Estimated by a model fitted to DFT

SrMnO3(111) [Pm-3m] on top of CsS(010) [Immm] by estimated r2SCAN+rVV10 → work of separation 0.99 J/m²
IrGe4(0001) [P3_121] on top of PtTe2(0001) [P-3m1] by estimated r2SCAN+rVV10 → work of separation 0.86 J/m²
MoSi2(001) [I4/mmm] on top of V3Sb(100) [Pm-3n] by estimated r2SCAN+rVV10 → work of separation 3.75 J/m²
TiSi2(010) [Cmcm] on top of PtSi(100) [Pnma] by estimated r2SCAN+rVV10 → work of separation 3.31 J/m²
Zr5Al3C(0001) [P6_3/mcm] on top of BaMg2Sb2(0001) [P-3m1] by estimated r2SCAN+rVV10 (remark: this method failed a lab check: work of separation) → work of separation 2.55 J/m²
Pmmn RuB2(001) on P42/mnm MgH2(110) by estimated r2SCAN+rVV10 (remark: this method failed a lab check: work of separation) → work of separation 2.3 J/m²
CoSi2(111) [Fm-3m] on top of Hf2Ge(101) [I4/mcm] by estimated r2SCAN+rVV10 → work of separation 3.34 J/m²
I41/amd YSi2(001) on Pm-3m TbMg(110) by estimated r2SCAN+rVV10 → work of separation 2.2 J/m²
Cmcm V2B3(010) on I-42d CuBSe2(110) by estimated r2SCAN+rVV10 (remark: this method failed a lab check: work of separation) → work of separation 2.59 J/m²
Pt(110) [Fm-3m] on top of Ge(110) [Fd-3m] by estimated r2SCAN+rVV10 (remark: this method failed a lab check: work of separation) → work of separation 4.07 J/m²
Pt(100) [Fm-3m] on top of PdSb2(100) [Pa-3] by estimated r2SCAN+rVV10 → work of separation 2.97 J/m²
TaN(11-20) [P-6m2] on top of Sn(100) [I4_1/amd] by estimated r2SCAN+rVV10 → work of separation 2.55 J/m²
CaSnO3(01-12) [R-3] on top of RuAs2(001) [Pnnm] by estimated r2SCAN+rVV10 → work of separation 1.71 J/m²
P-6m2 WC(10-10) on R-3 CaPdF6(01-12) by estimated r2SCAN+rVV10 (remark: this method failed a lab check: work of separation) → work of separation 0.97 J/m²
CdAs2(100) [I4_122] on top of LaCuOS(101) [P4/nmm] by estimated r2SCAN+rVV10 → work of separation 0.73 J/m²
P6422 TaSi2(0001) on Pm-3m MgAg(110) by estimated r2SCAN+rVV10 → work of separation 2.39 J/m²
Pmmn Cu3Ge(100) on P63/m Nb3Se4(11-20) by estimated r2SCAN+rVV10 → work of separation 1.11 J/m²
Cu2CdSiTe4(001) [I-42m] on top of LiH(100) [Fm-3m] by estimated r2SCAN+rVV10 → work of separation 0.51 J/m²
Im-3m Ta(110) on I4/mmm Cs2HgO2(110) by estimated r2SCAN+rVV10 (remark: this method failed a lab check: work of separation) → work of separation 2.58 J/m²
ZrGe2(010) [Cmcm] on top of SrBi2Ta2O9(100) [Cmc2_1] by estimated r2SCAN+rVV10 (remark: this method failed a lab check: work of separation) → work of separation 2.52 J/m²
Fe3O4(100) [Fd-3m] on top of In(001) [I4/mmm] by estimated r2SCAN+rVV10 → work of separation 0.89 J/m²
Bi3Se4(0001) [R-3m] on top of ZrSi2(021) [Cmcm] by estimated r2SCAN+rVV10 → work of separation 0.95 J/m²
Ta2Si(211) [I4/mcm] on top of Al(100) [Fm-3m] by estimated r2SCAN+rVV10 → work of separation 3.38 J/m²
Im-3m Mo(110) on Cmcm Hf3AlN(001) by estimated r2SCAN+rVV10 → work of separation 4.23 J/m²
AlSb(110) [F-43m] on top of Cu2O(110) [Pn-3m] by estimated r2SCAN+rVV10 → work of separation 1.77 J/m²
Mo3Al2C(110) [P4_132] on top of Pt3Te4(0001) [R-3m] by estimated r2SCAN+rVV10 → work of separation 1.59 J/m²
MoO2(001) [P4_2/mnm] on top of Nb3Se4(11-20) [P6_3/m] by estimated r2SCAN+rVV10 → work of separation 1.08 J/m²
TbHg(100) [Pm-3m] on top of Na3PaF8(110) [I4/mmm] by estimated r2SCAN+rVV10 (remark: this method failed a lab check: work of separation) → work of separation 1.46 J/m²
Cd(0001) on B-ended MgB2(0001) (aluminium diboride structure) by estimated r2SCAN+rVV10 (remark: this method has passed no lab check, and failed one on pairs that react) → work of separation 2.14 J/m²
Ti2Se(100) [Pnnm] on top of ZrNi3(10-11) [P6_3/mmc] by estimated r2SCAN+rVV10 → work of separation 4.31 J/m²
ScAs(100) [Fm-3m] on top of ZrB12(100) [Fm-3m] by estimated r2SCAN+rVV10 → work of separation 2.24 J/m²
I-42m Cu2CdGeSe4(001) on P63/mmc InGaO3(11-20) by estimated r2SCAN+rVV10 → work of separation 0.75 J/m²